Properties predicted by machine learning for real and hypothetical materials.

With ML-r2SCAN with hybrid band edges, we obtain for amorphous Hf0.8Ba0.2O1.8 on Si (remark: a learned potential made the glass; this method failed a lab check) a ΔEc (insulator relative to the semiconductor) of 1.62 eV.